SnCu₂BaTe₂Se₂ [P3₁21]
functional: ML-r²SCAN+rVV10
estimated E_g^dir: 0.43 eV

PoTeH₂Pb₃C₃O₁₅ [P-1]
functional: ML-DFT (r2SCAN)
estimated E_g^dir: 3.72 eV

Ti₃CuPb₂O₁₂ [R-3m]
functional: ML-hybrid DFT (HSE06)
estimated E_g^dir: 1.49 eV

RhLi₄F₇ [F-43m]
functional: ML-hybrid DFT (HSE06)
estimated E_g^dir: 4.36 eV